Approximate values from a learned model (not calculations)

We ran ML-r2SCAN+rVV10 with HSE06 band edges on the cubic niobium(111)/tetragonal thallium indium diselenide (100) contact, fit 4 (remark: this method failed a lab check) and found that its p-type SBH is 1.0 eV.